These calculated values have been blurred a little, so none is exact

orthorhombic hafnium(IV) oxide (Pca2_1), Ta_Hf-Al_Hf complex; approximate DFT-HSE06 (remark: some electrons of Al_Hf–Ta_Hf(-3) may be the host's own); pair binding energy for (Al_Hf–Ta_Hf)′′′ from Al_Hf′ + Ta_Hf′′ (isolated defects minus complex) 0.29 eV